hexagonal Sr (101̄0)/trigonal SiO₂ (101̄1), lattice match 2 by ML-r2SCAN+rVV10 (remark: this method failed a lab check) → separation work 2.94 J/m²
L12-ordered CuAu₃ (100)/fcc Cu (100), lattice match 2 by ML-r2SCAN+rVV10 (remark: this method failed a lab check) → separation work 3.22 J/m²